ML estimates for possibly hypothetical materials

amorphous Mg48Si36Sr16 oxynitride with 12% N by ML-r2SCAN (remark: a learned potential made the glass) => estimated E_gap (incl. tail states) 3.36 eV
silicon aluminum magnesium oxide glass (Al/(Si+Al+Mg) = 0.13, Mg/(Si+Al+Mg) = 0.11) by ML-r2SCAN (remark: a learned potential made the glass) => estimated E_gap (incl. tail states) 4.72 eV
Ge–Si–S glass (34 at.% Ge, 11 at.% Si and 55 at.% S) by ML-r²SCAN+D3 (remark: a learned potential made the glass) => estimated gap without tail states 2.01 eV
amorphous Ta76Si24 oxide by ML-HSE06 (remark: a learned potential made the glass) => estimated E_gap (incl. tail states) 4.77 eV
amorphous As27Ge22S44Se7 by ML-HSE06 (remark: a learned potential made the glass) => estimated gap without tail states 2.39 eV
YTeTiOx glass (Y:Te:Ti = 50:40:10) by ML-r2SCAN (remark: a learned potential made the glass) => estimated E_gap (incl. tail states) 2.95 eV
amorphous Si83Sc11La6 oxide by ML-HSE06 (remark: a learned potential made the glass) => estimated E_gap (incl. tail states) 5.89 eV
Si-Ta-O-N glass (cation ratio Si:Ta = 74:26, N/(N+O) = 0.1) by ML-HSE06 (remark: a learned potential made the glass) => estimated E_gap (incl. tail states) 3.99 eV
Sr-Si-Sc-O-N glass (cation ratio Sr:Si:Sc = 42:31:27, N/(N+O) = 0.32) by ML-r2SCAN (remark: a learned potential made the glass) => estimated E_gap (incl. tail states) 2.72 eV
AlSiSrOx glass (Al:Si:Sr = 45:35:20) by ML-HSE06 (remark: a learned potential made the glass) => estimated E_gap (incl. tail states) 5.39 eV
amorphous Ge33Si11Se56 by ML-HSE06 (remark: a learned potential made the glass) => estimated gap without tail states 2.16 eV
amorphous As32P30Se38 by ML-HSE06 (remark: a learned potential made the glass) => estimated gap without tail states 2.00 eV
Ge–Si–Te–Se glass (4 at.% Ge, 13 at.% Si, 58 at.% Te and 25 at.% Se) by ML-HSE06 (remark: a learned potential made the glass) => estimated gap without tail states 1.58 eV
amorphous Ge18As6Se76 by ML-HSE06 (remark: a learned potential made the glass) => estimated gap without tail states 2.37 eV
SiSrLaOx glass (Si:Sr:La = 58:36:6) by ML-HSE06 (remark: a learned potential made the glass) => estimated E_gap (incl. tail states) 5.48 eV
amorphous As22Ge11Si4Se63 by ML-r²SCAN+D3 (remark: a learned potential made the glass) => estimated gap without tail states 1.82 eV